# A fitted model's guesses for materials that may not exist (not calculations)

When Se vacancy in HgCd2SeS2 in Cmc21 (in the growth that favours it most) is calculated with ML-r2SCAN+rVV10 with HSE06 band edges (remark: further charges may be stable), the E_form (E_F at midgap) is 1.31 eV. When a substitutional F impurity at the Se site in KPrSe2 in R-3m, #166 is calculated with an ML model of the study of a defect (r2SCAN+rVV10, against HSE06's band edges, with one trapped carrier's self-interaction removed) (remark: further charges may be stable), the E_form (mid-gap Fermi level, growth conditions favoring the defect) is -0.12 eV. We ran ML-r2SCAN+rVV10 with HSE06 band edges on Ag on Ga's site in AgGa2AsO2 in I-4m2 (in the growth that favours it most) (remark: further charges may be stable) and found that its E_form (E_F at midgap) is 2.38 eV. When P on Se's site in MgSe in C2/m (in the growth that favours it most) is calculated with ML-r2SCAN+rVV10 with HSE06 band edges (remark: further charges may be stable), the E_form (E_F at midgap) is 0.99 eV. When interstitial Zn in Ra8Rh10O5(BO3)12 in P-1 (in the growth that favours it most) is calculated with ML-r2SCAN with HSE06 band edges (remark: further charges may be stable), the E_form (E_F at midgap) is 3.10 eV. When La on the S site in Be2Cr3La3O5S6 in Pnma, #62 (under the most favorable growth conditions for the defect) is calculated with ML-r2SCAN with HSE06 band edges (remark: further charges may be stable), the E_form (E_F at midgap) is 4.78 eV. We ran an ML model of the study of a defect (r2SCAN, against HSE06's band edges) on interstitial H in Ca3SnO in R-3m (remark: further charges may be stable) and found that its E_form (mid-gap Fermi level, growth conditions favoring the defect) is 0.88 eV. We ran an ML model of the study of a defect (r2SCAN, against HSE06's band edges) on F on O's site in BeAl2O4 in Imma (remark: further charges may be stable) and found that its E_form (mid-gap Fermi level, growth conditions favoring the defect) is 0.16 eV. When Ag on Ba's site in BaZrN2 in P4/nmm (in the growth that favours it most) is calculated with ML-r2SCAN with HSE06 band edges (remark: further charges may be stable), the E_form (E_F at midgap) is 2.57 eV. When a substitutional Te impurity at the Sb site in AgNa2Sb in Cmcm, #63 (under the most favorable growth conditions for the defect) is calculated with ML-r2SCAN+rVV10 with HSE06 band edges (remark: further charges may be stable), the E_form (E_F at midgap) is 0.66 eV. When a substitutional As impurity at the Se site in Sc2Se3 in Fddd, #70 is calculated with an ML model of the study of a defect (r2SCAN, against HSE06's band edges, with one trapped carrier's self-interaction removed) (remark: further charges may be stable), the E_form (mid-gap Fermi level, growth conditions favoring the defect) is 1.05 eV. We ran ML-r2SCAN+rVV10 with HSE06 band edges on a substitutional Mg impurity at the Cu site in Cu2SeTe2Zr in C2/m, #12 (under the most favorable growth conditions for the defect) (remark: further charges may be stable) and found that its E_form (E_F at midgap) is 1.23 eV. When a substitutional Tb impurity at the Na site in B3Na in P4/mbm, #127 is calculated with an ML model of the study of a defect (r2SCAN, against HSE06's band edges) (remark: further charges may be stable), the E_form (mid-gap Fermi level, growth conditions favoring the defect) is 3.01 eV. When H in an interstitial position in BaCaSi in Pnma, #62 is calculated with an ML model of the study of a defect (r2SCAN, against HSE06's band edges) (remark: further charges may be stable), the E_form (mid-gap Fermi level, growth conditions favoring the defect) is 0.41 eV. We ran an ML model of the study of a defect (r2SCAN, against HSE06's band edges) on a substitutional vanadium impurity at the In site in ordered In0.5Al0.5P in P-4m2, #115 (remark: further charges may be stable) and found that its E_form (mid-gap Fermi level, growth conditions favoring the defect) is 1.42 eV. When a native O interstitial in O3PoSr in Pnma, #62 (under the most favorable growth conditions for the defect) is calculated with ML-r2SCAN with HSE06 band edges (remark: further charges may be stable), the E_form (E_F at midgap) is 0.90 eV. We ran ML-r2SCAN+rVV10 with HSE06 band edges on a substitutional N impurity at the Te site in CdGa4Sb4Te in R3m, #160 (under the most favorable growth conditions for the defect) (remark: further charges may be stable) and found that its E_form (E_F at midgap) is 1.79 eV. When a substitutional Cl impurity at the O site in Be3GeO5 in P21, #4 (under the most favorable growth conditions for the defect) is calculated with ML-r2SCAN with HSE06 band edges (remark: further charges may be stable), the E_form (E_F at midgap) is 2.17 eV. We ran ML-r2SCAN+rVV10 with HSE06 band edges on a substitutional Sn impurity at the In site in AgInMg2Se4 in Cm, #8 (under the most favorable growth conditions for the defect) (remark: further charges may be stable) and found that its E_form (E_F at midgap) is 0.44 eV. When N on O's site in Zr2WO4(PO4)2 in Pbcn (in the growth that favours it most) is calculated with ML-r2SCAN with HSE06 band edges (remark: further charges may be stable), the E_form (E_F at midgap) is 3.21 eV. We ran an ML model of the study of a defect (r2SCAN, against HSE06's band edges) on a substitutional Se impurity at the S site in β-CCuNS in P63mc, #186 (remark: further charges may be stable) and found that its E_form (mid-gap Fermi level, growth conditions favoring the defect) is 0.17 eV. We ran ML-r2SCAN with HSE06 band edges on the C vacancy in Ba2CO6Zr in Fm-3m, #225 (under the most favorable growth conditions for the defect) (remark: further charges may be stable) and found that its E_form (E_F at midgap) is 1.61 eV. When the O vacancy in Cs2FeO4 in Pnma, #62 (under the most favorable growth conditions for the defect) is calculated with ML-r2SCAN with HSE06 band edges (remark: further charges may be stable), the E_form (E_F at midgap) is 0.42 eV. When In on Zn's site in Zn(N3)2 in P21/c is calculated with an ML model of the study of a defect (r2SCAN+rVV10, against HSE06's band edges) (remark: further charges may be stable), the E_form (mid-gap Fermi level, growth conditions favoring the defect) is 1.38 eV.